# A fitted model's guesses for known or invented materials (not simulated directly)

According to ML-DFT (r2SCAN), Ti$_2$Mn$_2$CoRuGa$_2$ (P$\bar{4}$m2, No. 115) has a θ$_{Debye}$ of 421 K. At the ML-DFT (r2SCAN) level, Mn4GaAlC2 (P-6m2) shows a θ$_{Debye}$ of 594 K. At the ML-DFT (r2SCAN) level, InSc$_3$Se$_6$ (P2$_1$/m, No. 11) shows a θ$_{Debye}$ of 260 K. At the ML-DFT (r2SCAN) level, BaCa$_2$Al$_9$ (P$\bar{3}$, No. 147) shows a θ$_{Debye}$ of 395 K. At the ML-DFT (r2SCAN) level, Ba$_3$TiCo$_8$ (R3m, No. 160) shows a θ$_{Debye}$ of 177 K. At the ML-DFT (r2SCAN) level, TiTaIr$_4$ (P4/mmm, No. 123) shows a θ$_{Debye}$ of 380 K. According to ML-DFT (r2SCAN), La$_2$Au$_4$Pd$_3$Ge (Fmmm, No. 69) has a θ$_{Debye}$ of 167 K. At the ML-DFT (r2SCAN) level, NaTa6Ni2SnTe3 (Fdd2) shows a θ$_{Debye}$ of 236 K. At the ML-DFT (r2SCAN) level, SrPdSe (P6$_3$/mmc, No. 194) shows a θ$_{Debye}$ of 251 K. According to ML-DFT (r2SCAN), ScPdNi6 (I4/mcm) has a θ$_{Debye}$ of 430 K. At the ML-r²SCAN+rVV10 level, ordered Sr$_{0.75}$Ca$_{0.25}$Se (Cmmm, No. 65) shows a θ$_{Debye}$ of 289 K. According to ML-DFT (r2SCAN), Mn$_6$Si$_2$Mo$_3$W$_8$ (R$\bar{3}$m, No. 166) has a θ$_{Debye}$ of 419 K.